Values estimated by a neural network (not simulated directly):

[ML-DFT-HSE06] BaRh2O(BO3)2 [R32], V on Rh's site (remark: further charges may be stable): charge-state transition level (+/0) referenced to the VBM = 1.2 eV
[ML-r²SCAN+rVV10 with HSE06 band edges] Zn2TeS [P-4m2], S on Zn's site (remark: further charges may be stable): charge-state transition level (+/0) referenced to the VBM = 0.1 eV
[ML-r²SCAN with HSE06 band edges] ZnGeP₂ [No. 122], C dopant on a P site (remark: further charges may be stable): charge-state transition level (+/0) referenced to the VBM = 0.0 eV
[ML-DFT-HSE06] SnO₂ [No. 60], F dopant on an O site (remark: further charges may be stable): charge-state transition level (+/0) referenced to the VBM = 3.1 eV